Estimates, from a fitted model

The material of interest, CoGe2, has an ML-estimated bulk modulus of 139 gigapascals.
The material of interest, Y2Si7CN10, has an ML-estimated bulk modulus of 175 gigapascals.
The material of interest, ZrC$_{0.738}$N$_{0.082}$, has an ML-estimated bulk modulus of 182 gigapascals.
The material of interest, GdPd$_{5}$, has an ML-estimated bulk modulus of 147 gigapascals.
The material of interest, Tm$_{2}$Pb$_{3}$Mn$_{3}$O$_{12}$, has an ML-estimated bulk modulus of 133 gigapascals.
The material of interest, Co$_{12}$Ge$_{7}$, has an ML-estimated bulk modulus of 166 gigapascals.
The material of interest, Cr$_{3}$Fe$_{4}$Si$_{2}$Sb$_{3}$O$_{20}$, has an ML-estimated bulk modulus of 175 gigapascals.
The material of interest, ScSBr, has an ML-estimated bulk modulus of 26.6 gigapascals.